Machine-learning estimates, not calculations

Q: What does surrogate DFT-HSE06 give for Sr on Ga's site next to a vacancy of Ga in zinc-blende GaP in F-43m (remark: shallow levels aren't counted)?
A: The (2-/3-) level relative to the valence band maximum is 1.32 eV.

Task: estimate the ML-predicted DFT-HSE06 result for the Y(Mo)-Li(Mo) complex in 2H-molybdenum(IV) sulfide.
Answer: pairing energy ((Li(Mo)–Y(Mo))⁰ from Li(Mo)⁰ + Y(Mo)¹⁻ + h⁺, energy cost of separating the pair) 1.25 eV

Task: estimate the surrogate DFT-HSE06 result for the K(i)-Si(Hf) complex in monoclinic hafnium dioxide in P21/c, monoclinic.
Answer: pairing energy (neutral pair from neutral constituents, energy cost of separating the pair) 1.93 eV

Task: estimate the ML-DFT-r2SCAN result for migration of the As(Mo)–V(Mo) pair in bcc molybdenum.
Answer: migration barrier 1.54 eV

Task: estimate the ML-DFT-HSE06 result for the V(Si)-As(Ge) complex in zinc-blende SiGe (ordered alloy structure).
Answer: pairing energy ((As(Ge)–V(Si))¹⁺ from As(Ge)¹⁺ + V(Si)⁰, energy cost of separating the pair) 0.72 eV

Task: estimate the ML-DFT-r2SCAN result for tungsten diffusing interstitially in diamond-cubic silicon (neutral charge state).
Answer: migration barrier 1.95 eV

Q: What does ML-DFT-HSE06 give for the Y(Si)-Ti(Si) complex in 4H-silicon carbide in P63mc, hexagonal (remark: shallow levels aren't counted)?
A: The (1+/0) level relative to the valence band maximum is 0.17 eV.

Task: estimate the ML-estimated DFT-HSE06 result for As on N's site next to W on Ga's site in wurtzite GaN in P63mc (remark: shallow levels aren't counted).
Answer: (1+/0) level relative to the valence band maximum 2.81 eV

Task: estimate the ML-DFT-HSE06 result for Sr on Sn's site next to interstitial Ni in rutile SnO2 in P42/mnm (remark: shallow levels aren't counted).
Answer: (1+/0) level relative to the valence band maximum 1.03 eV

Task: estimate the surrogate DFT-HSE06 result for the Re(Ga)-Ca(In) complex in IGZO in P2/m, monoclinic (ordered alloy structure).
Answer: pairing energy ((Ca(In)–Re(Ga))³⁺ from Ca(In)¹⁻ + Re(Ga)⁴⁺, energy cost of separating the pair) 1.13 eV

Task: estimate the estimated DFT-HSE06 result for the V(Al)-K(Al) complex in sapphire (aluminium oxide) (remark: shallow levels aren't counted).
Answer: (3+/2+) level relative to the valence band maximum 0.04 eV

Q: What does ML-DFT-r2SCAN give for copper diffusing interstitially in bixbyite scandium(III) oxide (2+ charge state)?
A: The migration barrier is 1.15 eV.

Q: What does estimated DFT-HSE06 give for the W(Ga)-Cu(Ga) complex in β-gallia?
A: The pairing energy ((Cu(Ga)–W(Ga))³⁺ from Cu(Ga)⁰ + W(Ga)³⁺, energy cost of separating the pair) is 0.33 eV.

Task: estimate the ML-estimated DFT-HSE06 result for Ta on Al's site next to interstitial Be in zinc-blende AlAs in F-43m (remark: shallow levels aren't counted).
Answer: (1+/0) level relative to the valence band maximum 1.34 eV

Q: What does ML-estimated DFT-HSE06 give for cadmium diffusing interstitially in zircon-type hafnium orthosilicate (2+ charge state)?
A: The migration barrier is 0.2 eV.

Task: estimate the ML-predicted DFT-HSE06 result for the O(i)-La(Si) complex in β-silicon nitride (remark: shallow levels aren't counted).
Answer: (1-/2-) level relative to the valence band maximum 3.35 eV